ML-r2SCAN, quasi-harmonic to first order gives Ag3InHfO5 (space group Cc, No. 9) a r2SCAN-calculated average linear thermal expansivity at T = 300 K of 5 10⁻⁶/K.